Task: estimate the ML-r2SCAN result for MnGa2Cu3PdPt5 (space group C222, #21).
Answer: ωp 4.33 eV

Q: What does ML-r2SCAN give for the (0001) surface of Os3B5O (space group P-3m1)?
A: The work function is 6.38 eV.

Q: What does ML-r²SCANh give for SrCd(O2)2 (space group I41/a, #88)?
A: The ε∞ is 3.35.

Task: estimate the ML-r2SCAN result for the (10-13) surface plane of Co2NiScGa2 (space group P-3m1, #164).
Answer: work function 4.09 eV

Task: estimate the ML-r²SCAN+U result for SnSMoO6 (space group P42nm, #102).
Answer: hole effective mass 4.0 m₀

Task: estimate the ML-r²SCAN+rVV10 result for Na2NbS3 (space group P63/mcm).
Answer: estimated E_gap 0.00 eV

Task: estimate the ML-r²SCAN+U result for Ti7Fe21O52 (space group P-1, #2) (T/K = 300).
Answer: isotopically pure κph 4.4 W/(m K)

Q: What does ML-r²SCAN, from the Fermi surface give for Hf28In3Cu8Si28Ni (space group P4/nmm)?
A: The directionally averaged Drude plasma energy is 2.75 eV.

Task: estimate the ML-r²SCAN+rVV10 with HSE06 band edges result for BaNiO3(10-10) with a MnPt(101) overlayer (remark: this method failed a lab check).
Answer: barrier height ΦBn 0.57 eV

Q: What does ML-r2SCAN give for NbS(AsS4) (space group I41md, #109)?
A: The me* is 1.09 m₀.

Q: What does ML-r2SCAN give for SrZn2P2 (space group I4/mmm, #139) (remark: without LO-TO splitting)?
A: The top zone-centre optical mode is 303 cm^-1.

Q: What does ML-r²SCAN+rVV10 give for Er3Mg2BiTe8 (space group C2)?
A: The me* is 0.51 m₀.